| Formula | Symmetry | Method | Result |
|---|---|---|---|
| Fm-3m TiN(100) on P-3m1 CaO2H2(0001) | - | ML-r2SCAN+rVV10 | interface dipole 1.6 eV |
| MoNbVO<sub>6</sub> | P-3 | ML-r2SCAN+U | total magnon bandwidth W<sub>mag</sub> 109 meV |